# Surrogate-model predictions (not simulated directly)

ML-DFT (r2SCAN) gives the Ga–Ge antisite pair in CaGaGe in No. 194 (charge: 0) a formation energy of a close antisite pair of 0.3 eV.

ML-DFT (r2SCAN) predicts that the Mg–In antisite pair in HfInMg2 in No. 225 (charge: 0) has a formation energy of a close antisite pair of 0.6 eV.

ML-DFT (r2SCAN) predicts that the Sb–Pb antisite pair in BaPbSbZn in No. 139 (charge: 0) has a formation energy of a close antisite pair of 0.5 eV.

ML-DFT (r2SCAN) gives the Al–Zn antisite pair in AlAsSZn in No. 160 (charge: 0) a formation energy of a close antisite pair of 0.5 eV.

ML-DFT (r2SCAN) predicts that the Zn–Zr antisite pair in Ni4ZnZr in No. 216 (charge: 0) has a formation energy of a close antisite pair of 1.1 eV.

ML-r2SCAN+rVV10 predicts that the Si–Se antisite pair in Se2Si in No. 122 (charge: 0) has a formation energy of a close antisite pair of 4.6 eV.

ML-DFT (r2SCAN) predicts that the Ti–Se antisite pair in Se5Ti2 in No. 166 (charge: 0) has a formation energy of a close antisite pair of 2.9 eV.

ML-r2SCAN+rVV10 predicts that Cu and Ge on each other's sites in Cu2GeTe3 in Imm2 (charge: 0) has a formation energy of a close antisite pair of 0.9 eV.